Output of a DFT surrogate for possibly hypothetical materials (not first-principles results).

With ML-r2SCAN, we obtain for SnCa₄Sb (P4/mmm) an ωp of 2.43 eV.
With ML-r2SCAN, we obtain for GaIr₂SrSi (P4/nmm) an ωp of 4.11 eV.